Estimates for ideal, clean interfaces

Fd-3m LaMg2(110) on F-43m SiC(110) was studied in ML-estimated r2SCAN+rVV10 (remark: this method failed a lab check: work of separation), where its separation work equals 3.02 J/m2.
the PaAs₂(001)/LaPt₂(100) interface was studied in ML-estimated r2SCAN+rVV10, where its separation work equals 2.2 J/m2.
Within ML-estimated r2SCAN+rVV10, the CuGaS₂(110)/Ca₃AsN(100) interface is found to have a separation work of 1.21 J/m2.
the VFeSb(110)/AlP(110) interface was studied in ML-estimated r2SCAN+rVV10, where its separation work equals 2.53 J/m2.
the Nb₅Te₄(110)/trigonal GeO₂(101̄0) interface was studied in ML-estimated r2SCAN+rVV10 (remark: this method failed a lab check: work of separation), where its separation work equals 1.53 J/m2.
the Sb₂Te₂Se(0001)/GaBO₃(101̄4) interface was studied in ML-estimated r2SCAN+rVV10, where its separation work equals 0.33 J/m2.
Within ML-estimated r2SCAN+rVV10, the CoAl(110)/NbSe₂(0001) interface is found to have a separation work of 1.48 J/m2.
the IrO₂(100)/Y₂C(101̄4) interface was studied in ML-estimated r2SCAN+rVV10, where its separation work equals 4.27 J/m2.
the V₂AlC(101̄0)/In(101) interface was studied in ML-estimated r2SCAN+rVV10, where its separation work equals 1.64 J/m2.
Within ML-estimated r2SCAN+rVV10, Fddd TiSi2(111) on P4/mbm Hf3Si2(111) is found to have a separation work of 3.3 J/m2.
Within ML-estimated r2SCAN+rVV10, the W₂C(010)/Li₂ZrF₆(101̄1) interface (remark: this method failed a lab check: work of separation) is found to have a separation work of 1.05 J/m2.
the NaNO₃(101̄4)/KF(100) interface was studied in ML-estimated r2SCAN+rVV10, where its separation work equals 0.2 J/m2.